compound  space group  system  functional  remark  result
(120)-oriented Ca2PbTiO6 surface  Amm2, no. 38  -  ML-r2SCAN  -  E_surf 1.0 J/m2
VNi3 on a Si(001) substrate, with segregated As  -  -  ML-r2SCAN  -  interface energy E_int 0.2 J/m2
ScCrC2  P63/mmc  Cr and Sc on each other's sites, charge: 0  ML-r2SCAN  -  formation energy of a close antisite pair 2.6 eV
LaHTe  P-6m2  -  ML-r2SCAN+rVV10  -  average electron effective mass 0.4 m₀
TiNbZn  P21/m  -  ML-r2SCAN  -  K0 134 GPa
CsVMo2O8  P-3m1  -  ML-r2SCAN, quasi-harmonic to first order  -  mean linear thermal expansion coefficient at 300 K from r2SCAN 11 ppm/°C
La2Ir3AuSb4  P-4m2  -  ML-r2SCAN  -  bare plasma frequency ωpl 3.8 eV
RbCu2VS4  Ama2, no. 40  Mg-for-Cu substitution (Mg_{Cu})  ML-DD-RSH-CAM  further charges may be stable  trap level Et − Ev (0/+1) 0.7 eV
GaAs1−xSbx (x = 0.125)/MgS1−xTex (x = 0.25) heterojunction, coherently strained to (110)-oriented InAs  -  -  ML-HSE06 + SOC  this method failed a lab check  conduction band offset ΔEc (positive if lower in GaAs0.875Sb0.125) 1.2 eV
amorphous Y0.8Ti0.2O1.16N0.29/4H-SiC  -  -  ML-r2SCAN with hybrid band edges  a learned potential made the glass; this method failed a lab check  CBO (Y0.8Ti0.2O1.16N0.29 minus 4H-SiC) -0.1 eV
Hf0.68Ta0.32O2.16 glass  -  -  ML-r2SCAN with HSE06's shift  a learned potential made the glass; this method failed a lab check  estimated band gap energy by the Tauc method 4.9 eV
Pt(001)/LaPO4(010) interface  -  -  ML-r2SCAN+rVV10 with HSE06 band edges  -  electron injection barrier 4.5 eV
SnSe2 monolayer/RhTe2  -  -  ML-r2SCAN+rVV10 with HSE06 band edges  this method failed a lab check  electron injection barrier 0.2 eV
C6H6N4Te3Mn  P-1, no. 2  -  ML-r2SCAN+rVV10  -  formation energy from the elements 0.0 eV/atom
(001)-oriented ZrNbCu surface  P4/nmm, no. 129  -  ML-r2SCAN  -  work function 4.2 eV
(1-32)-oriented Ba2MnWO6 surface  P1, no. 1  -  ML-r2SCAN  -  hydrogen adsorption energy calculated with the r²SCAN functional 0.0 eV